According to ML-r²SCAN with hybrid band edges, a-Al0.5Si0.5O0.7N0.7/single-layer MoSe2 (remark: a learned potential made the glass; this method failed a lab check) has a conduction band offset (CBO, Al0.5Si0.5O0.7N0.7 relative to MoSe2) of 1.69 eV.
At the ML-r²SCAN with hybrid band edges level, amorphous PErS4 on Ge (remark: a learned potential made the glass; this method failed a lab check; 4f levels left out) shows a conduction band offset (CBO, PErS4 relative to Ge) of 2.12 eV.
At the ML-r²SCAN with hybrid band edges level, amorphous Sn0.9Al0.1O1.95 on GaAs (remark: a learned potential made the glass; this method failed a lab check) shows a conduction band offset (CBO, Sn0.9Al0.1O1.95 relative to GaAs) of -1.09 eV.
According to ML-r²SCAN with hybrid band edges, a-Si0.6Be0.4O1.6/InAlAs2 (remark: a learned potential made the glass; this method failed a lab check) has a conduction band offset (CBO, Si0.6Be0.4O1.6 relative to InAlAs2) of 3.35 eV.
At the ML-r²SCAN with hybrid band edges level, amorphous Sc1O1.29N0.14 on InGaAs2 (remark: a learned potential made the glass; this method failed a lab check) shows a conduction band offset (CBO, Sc1O1.29N0.14 relative to InGaAs2) of 2.57 eV.
At the ML-r²SCAN with hybrid band edges level, a-Hf2Sc2O7/4H-SiC (remark: a learned potential made the glass; this method failed a lab check) shows a conduction band offset (CBO, Hf2Sc2O7 relative to 4H-SiC) of 0.73 eV.
At the ML-r²SCAN with hybrid band edges level, a-Mg0.6Hf0.4O1.4/GaN (remark: a learned potential made the glass; this method failed a lab check) shows a conduction band offset (CBO, Mg0.6Hf0.4O1.4 relative to GaN) of 1.58 eV.
According to ML-r²SCAN with hybrid band edges, amorphous In0.6Al0.4O0.91N0.39 on GaN (remark: a learned potential made the glass; this method failed a lab check) has a conduction band offset (CBO, In0.6Al0.4O0.91N0.39 relative to GaN) of -0.90 eV.
According to ML-r²SCAN with hybrid band edges, a-Hf0.6Y0.4O1.8/single-layer MoS2 (remark: a learned potential made the glass; this method failed a lab check) has a conduction band offset (CBO, Hf0.6Y0.4O1.8 relative to MoS2) of 2.96 eV.
At the ML-r²SCAN with hybrid band edges level, a-TaO1.52N0.65/Si3Ge (remark: a learned potential made the glass; this method failed a lab check) shows a conduction band offset (CBO, Ta1O1.52N0.65 relative to Si3Ge) of 0.38 eV.
At the ML-r²SCAN with hybrid band edges level, a-Be2In2O5/Si (remark: a learned potential made the glass; this method failed a lab check) shows a conduction band offset (CBO, Be2In2O5 relative to Si) of -0.51 eV.
At the ML-r²SCAN with hybrid band edges level, amorphous B0.7Zn0.3O1.35 on GaN (remark: a learned potential made the glass; this method failed a lab check) shows a conduction band offset (CBO, B0.7Zn0.3O1.35 relative to GaN) of 2.86 eV.